Surrogate-model predictions

When CaF₂(111) (Fm3̄m) deposited on YSF(0001) (P6₃/mmc) is calculated with surrogate r2SCAN+rVV10, the work of separation per unit area is 1.15 J m-2.

When P6/mmm YB2(11-20) on Fd-3m NdPt2(110) is calculated with surrogate r2SCAN+rVV10, the work of separation per unit area is 3.42 J m-2.

We ran surrogate r2SCAN+rVV10 on BaO(100) (Fm3̄m) deposited on NaInS₂(101̄4) (R3̄m) and found that its work of separation per unit area is 0.85 J m-2.

When Si₃Ge(112) (P4̄m2) [diamond structure (110)] deposited on SiGe(110) (F4̄3m) is calculated with surrogate r2SCAN+rVV10, the work of separation per unit area is 3.32 J m-2.

When Nb₄O₅(100) (P4₂/nmc) deposited on CaZn₂As₂(101̄1) (P3̄m1) is calculated with surrogate r2SCAN+rVV10 (remark: this method failed a lab check: work of separation), the work of separation per unit area is 1.57 J m-2.

We ran surrogate r2SCAN+rVV10 on Ta₂N(101̄0) (P3̄1m) deposited on SrMg₂N₂(101̄1) (P3̄m1) (remark: this method failed a lab check: work of separation) and found that its work of separation per unit area is 2.46 J m-2.

We ran surrogate r2SCAN+rVV10 on Na(110) (Im3̄m) deposited on SiO₂(101̄1) (P3₂21) (remark: this method failed a lab check: work of separation) and found that its work of separation per unit area is 2.37 J m-2.

When the AgMg(110)/YTaO₄(1̄11) interface is calculated with surrogate r2SCAN+rVV10 (remark: this method failed a lab check: a work of adhesion's change between two substrates), the interface separation energy is 0.8 J m-2.

When Im-3m Nb(110) on Im-3m Mo(111) is calculated with surrogate r2SCAN+rVV10, the work of separation per unit area is 4.44 J m-2.

We ran surrogate r2SCAN+rVV10 on Pd₇Se₂(101̄) (P2₁/c) deposited on Ta₂Se(001) (P4/nmm) and found that its work of separation per unit area is 1.04 J m-2.

When the Ga(010)/C54-type TiSi₂(010) interface is calculated with surrogate r2SCAN+rVV10 (remark: this method has passed no lab check, and failed one on pairs that react), the interface separation energy is 2.14 J m-2.

When YbSi₂(101̄1) (P6/mmm) deposited on V₃Ge(110) (Pm3̄n) is calculated with surrogate r2SCAN+rVV10, the work of separation per unit area is 3.67 J m-2.

When TeO₂(110) (P4₁2₁2) deposited on RbErO₂(101̄4) (R3̄m) is calculated with surrogate r2SCAN+rVV10, the work of separation per unit area is 1.22 J m-2.

When Cmcm Hf3AlN(021) on P21/m In6S7(001) is calculated with surrogate r2SCAN+rVV10 (remark: this method failed a lab check: work of separation), the work of separation per unit area is 2.5 J m-2.

When Sn(110) (I4₁/amd) deposited on NaO(101̄0) (P6̄2m) is calculated with surrogate r2SCAN+rVV10 (remark: this method failed a lab check: work of separation), the work of separation per unit area is 0.88 J m-2.

We ran surrogate r2SCAN+rVV10 on P213 RuSi(110) on Aea2 Si2CN4(100) and found that its work of separation per unit area is 1.7 J m-2.

When Cu₂O(110) (Pn3̄m) deposited on CaSe(100) (Fm3̄m) is calculated with surrogate r2SCAN+rVV10, the work of separation per unit area is 1.21 J m-2.

We ran surrogate r2SCAN+rVV10 on PdTe(101̄0) (P6₃/mmc) deposited on BaZrO₃(100) (Pm3̄m) (remark: this method failed a lab check: work of separation) and found that its work of separation per unit area is 0.53 J m-2.

We ran surrogate r2SCAN+rVV10 on P42/mnm RuO2(110) on P-4m2 CdZnTe2(001) [zincblende (100)] (remark: this method failed a lab check: work of separation) and found that its work of separation per unit area is 0.84 J m-2.

We ran surrogate r2SCAN+rVV10 on P63/mmc BaAgP(10-10) on Pnma PbCl2(100) and found that its work of separation per unit area is 0.99 J m-2.

When the In(101)/TaN-terminated Ta₂N(101̄1) interface is calculated with surrogate r2SCAN+rVV10 (remark: this method has passed no lab check, and failed one on pairs that react), the interface separation energy is 1.86 J m-2.

When MoO₂(001) (P4₂/mnm) deposited on Bi₂Se₃(0001) (R3̄m) is calculated with surrogate r2SCAN+rVV10 (remark: this method failed a lab check: work of separation), the work of separation per unit area is 0.75 J m-2.

We ran surrogate r2SCAN+rVV10 on Nb₃Pt(110) (Pm3̄n) deposited on MnSb(101̄0) (P6₃/mmc) and found that its work of separation per unit area is 3.1 J m-2.

We ran surrogate r2SCAN+rVV10 on ZnGeN₂(010) (Pna2₁) deposited on Bi₂SiO₅(100) (Cmc2₁) and found that its work of separation per unit area is 2.5 J m-2.

We ran surrogate r2SCAN+rVV10 on K₂PtS₂(001) (Immm) deposited on Ba₄As₂O(001) (I4/mmm) and found that its work of separation per unit area is 0.66 J m-2.

When Cr₂AlC(0001) (P6₃/mmc) deposited on Tm(0001) (P6₃/mmc) is calculated with surrogate r2SCAN+rVV10, the work of separation per unit area is 3.86 J m-2.

We ran surrogate r2SCAN+rVV10 on CuBr(110) (F4̄3m) deposited on CoAl₂O₄(110) (Fd3̄m) and found that its work of separation per unit area is 0.87 J m-2.

We ran surrogate r2SCAN+rVV10 on PtSi(100) (Pnma) deposited on Ti₂GaC(0001) (P6₃/mmc) and found that its work of separation per unit area is 4.47 J m-2.

We ran surrogate r2SCAN+rVV10 on C2/m CoGe(110) on Pm-3m YZn(110) and found that its work of separation per unit area is 3.12 J m-2.

We ran surrogate r2SCAN+rVV10 on GeO₂(101̄1) (P3₁21) deposited on Cu₃VSe₄(110) (P4̄3m) and found that its work of separation per unit area is 0.74 J m-2.

We ran surrogate r2SCAN+rVV10 on Ni₂Si(100) (Pnma) deposited on BAs(110) (F4̄3m) (remark: this method failed a lab check: work of separation) and found that its work of separation per unit area is 2.22 J m-2.

When I4/mmm Pt2Si(100) on Pa-3 PtAs2(100) is calculated with surrogate r2SCAN+rVV10 (remark: this method failed a lab check: work of separation), the work of separation per unit area is 2.19 J m-2.